Machine-learning estimates for possibly hypothetical materials:

Q: What does ML-r2SCAN+rVV10 with HSE06 band edges give for the GaF$_3$(0001) (R$\bar{3}$c)/Si(111) (Fd$\bar{3}$m) heterojunction?
A: The valence offset (film less substrate) is -5.91 eV.

Task: estimate the ML-DFT (r2SCAN) result for a neutral zirconium monovacancy (V$_\text{Zr}$) in Zr$_3$O$_7$ (P2$_1$/c) (zirconium chemical potential at its upper limit).
Answer: formation energy 14.74 eV

Task: estimate the ML-r2SCAN+U result for the (111) surface of MgV2O4 (Pbcm).
Answer: surface energy 1.69 J/m²

Task: estimate the ML-r2SCAN+rVV10 result for the (111) surface of Na8GeP4 (Fd-3m) (from the bulk band edges).
Answer: ionization energy 2.82 eV

Q: What does ML-DFT (r2SCAN) give for amorphous Si16Ge10Te45Se29 (remark: a learned potential made the glass)?
A: The static dielectric constant is 12.6.

Q: What does ML-HSE06 + SOC give for a CdTe/Hg$_{0.1875}$Cd$_{0.8125}$Se$_{0.1875}$Te$_{0.8125}$ heterostructure on a (110) CdTe substrate (remark: this method failed a lab check)?
A: The electron barrier from the first layer into the second is -0.48 eV.

Task: estimate the ML-r2SCAN+rVV10 result for RbTlBeBr4 (P21/m).
Answer: electron effective mass 0.81 electron masses

Q: What does ML-HSE06 + SOC give for an InP/In$_{0.25}$Al$_{0.4375}$Ga$_{0.3125}$As heterostructure on a (001) In$_{0.25}$Al$_{0.75}$As substrate (remark: this method failed a lab check)?
A: The hole barrier from the first layer into the second is -0.16 eV.

Task: estimate the ML-DFT (r2SCAN) result for ZnNi$_4$Se$_8$ (F$\bar{4}$3m).
Answer: shear modulus 27.0 GPa

Task: estimate the ML-hybrid DFT (HSE06) result for the (001) surface of K3TaS4 (Pnma) (from the bulk band edges).
Answer: ionization energy 5.19 eV

Task: estimate the ML-DFT (r2SCAN) result for ScZrNiRu(111) surface (F$\bar{4}$3m).
Answer: work function 3.33 eV

Task: estimate the ML-r2SCAN+rVV10 result for 1L WSSe (Se side down) contacted by Ir(110).
Answer: unrelaxed work of separation 1.52 J/m²

Q: What does ML-RPBE give for Y$_4$Ni$_3$Si(001) surface (Pmm2)?
A: The adsorption energy of H by RPBE is -0.61 eV.

Task: estimate the ML-DFT (r2SCAN) result for Ni$_4$B$_3$ in contact with Ga$_2$AsSb(001).
Answer: interface energy 1.07 J/m²

Task: estimate the ML-r2SCAN+rVV10 with HSE06 band edges result for the Ca$_2$V$_2$O$_7$(100) (P$\bar{1}$)/CaF$_2$(111) (Fm$\bar{3}$m) heterojunction.
Answer: valence offset (film less substrate) 1.75 eV

Q: What does ML-r2SCAN with HSE06 band edges give for GdB$_2$ in contact with c-BN(110) (remark: this method failed a lab check; 4f levels left out)?
A: The electron barrier is 2.41 eV.

Q: What does ML-DFT (r2SCAN) give for amorphous Zr69Hf24La7 oxynitride with 50% N (remark: a learned potential made the glass)?
A: The static dielectric constant is 28.3.

Q: What does ML-DFT (r2SCAN) give for the (101) facet of sodium yttrium magnesium oxide (NaYMg30O32) (P4/mmm)?
A: The surface energy is 1.42 J/m².

Task: estimate the ML-HSE06 + SOC result for an InP/GaAsSb (31.25% Sb) heterostructure on a (110) GaAs substrate (remark: this method failed a lab check).
Answer: hole barrier from the first layer into the second -0.71 eV

Q: What does ML-DFT (r2SCAN) give for MgIn2Ni4Pt2Rh (P4/mmm)?
A: The predicted band gap is 0.00 eV.

Task: estimate the ML-r2SCAN+rVV10 with HSE06 band edges result for the TlErS$_2$(0001) (R$\bar{3}$m)/Te(10$\bar{1}$0) (P3$_1$21) heterojunction (remark: 4f levels left out).
Answer: valence offset (film less substrate) 0.30 eV

Q: What does ML-r2SCAN+rVV10 give for the Co(0001)/Ti-terminated TiB$_2$(0001) interface (remark: this method failed a lab check)?
A: The work of separation is 5.24 J/m².

Task: estimate the ML-r2SCAN+rVV10 result for NaF(100) (Fm$\bar{3}$m)/KDyS$_2$(10$\bar{1}$4) (R$\bar{3}$m) (remark: this method failed a lab check).
Answer: work of separation 0.46 J/m²

Q: What does ML-HSE06 + SOC give for a GaAsSb (56.25% Sb)/CdSeTe (12.5% Te) heterostructure on a (001) GaSb substrate (remark: this method failed a lab check)?
A: The electron barrier from the first layer into the second is -0.18 eV.

Q: What does ML-DFT (r2SCAN) give for amorphous Al$_{10}$Co$_{18}$Si$_{15}$Ta$_{57}$ alloy (remark: a learned potential made the glass; the modulus is about 15% above a fully relaxed glass's)?
A: The Young's modulus is 176 GPa.

Q: What does ML-DFT (r2SCAN) give for the (001) surface of CsRb2Ag2GaS4 (P21/c)?
A: The surface energy is 0.22 J/m².

Q: What does ML-HSE06 + SOC give for In0.75Ga0.25As0.8125Sb0.1875/Al0.5Ga0.5Sb on GaSb(001) (remark: this method failed a lab check)?
A: The electron barrier from the first layer into the second is 1.25 eV.

Task: estimate the ML-DFT (r2SCAN) result for Y$_4$Sc$_4$Fe$_3$Co$_3$B$_8$ (Pc).
Answer: formation energy -0.42 eV per atom

Q: What does ML-r2SCAN+rVV10 give for ordered Cs$_{0.125}$K$_{0.25}$Rb$_{0.25}$Na$_{0.25}$Li$_{0.125}$I (P1)?
A: The hole mass is 3.7 m_e.

Task: estimate the ML-r2SCAN with HSE06's shift result for a-Si$_{0.62}$Ga$_{0.23}$Zn$_{0.08}$In$_{0.07}$O$_{1.77}$ (remark: a learned potential made the glass; this method failed a lab check).
Answer: predicted Tauc gap 4.63 eV

Task: estimate the ML-DFT (r2SCAN) result for FeCuGe$_4$ (I4/mcm).
Answer: phonon-limited resistivity at 300 K 56 μΩ cm

Q: What does ML-r2SCAN+rVV10 give for the Re(0001)/NaTaO$_3$(120) interface (remark: this method failed a lab check)?
A: The work of separation is 1.21 J/m².